Values estimated by a neural network for known or invented materials:

Compound, Symmetry, System, Method, Remark, Result
Rb2CuCdAs2, P-4m2, -, ML-r2SCAN+rVV10, -, atomic volume 27.1 Å³/atom
La4Co3FeS12, "P-1, triclinic", -, ML-r2SCAN+U, -, VB1–VB2 splitting in the spin channel of the VBM 0.057 eV
MgMn6As4, "P-6m2, hexagonal", -, ML-r2SCAN meta-GGA, -, ε_2 at 1 eV excluding the intraband (Drude) term 27.5
Ba6Na3N5, "P4_2mc, tetragonal", -, ML-r2SCAN shifted to the HSE06 gap, -, RI at 589 nm (along c) 3.03
MgZnNiPdS4, "P4_2mc, tetragonal", -, ML-r2SCAN+rVV10, -, magnetic polarization J 0.002 T
Sc6Ni2Ge9Ir, Fm-3m, -, ML-r2SCAN meta-GGA, -, ε_2 at 1 eV excluding the intraband (Drude) term 29.7
PuHfAlCo4Si8, R3m, -, ML-r2SCAN meta-GGA, -, atomization energy per atom 5.12 eV atom⁻¹
Mg3PtIn3, P63/mmc, -, ML-r2SCAN meta-GGA, -, elastic modulus 65 GPa
P21/m V2O5(001) on C2/m MnPS3(001), -, -, ML-r2SCAN+rVV10, -, interfacial dipole energy 1.24 eV
Sc6Co5Pd, "Immm, orthorhombic", -, ML-r2SCAN meta-GGA, -, λ at the reflectance dip 533 nm
MgMnGa, "P-62m, hexagonal", -, ML-r2SCAN meta-GGA, -, vibrational Helmholtz energy A_vib at 50 K 31.1 meV per atom
CaPtAs2O7, "Imma, orthorhombic", -, ML-r2SCAN meta-GGA, -, predicted E_g (direct) 0.55 eV
Ir2Sb2O5Cl2, "P-4, tetragonal", (112) surface plane, ML-r2SCAN meta-GGA, -, mean of the two principal surface stresses (tension positive) 0.37 N/m
Sr3Cu2SiO9, P-3m1, -, ML-r2SCAN+U, -, elastic modulus 210 GPa
Zn-Zr-In-O glass (cation ratio Zn:Zr:In = 61:33:6), -, -, ML-r2SCAN+rVV10, a learned potential made the glass, average cation coordination number 5.00
Ni2AlCr2F15, "P1, triclinic", -, ML-r2SCAN+U, -, magnetic polarization J 0.189 T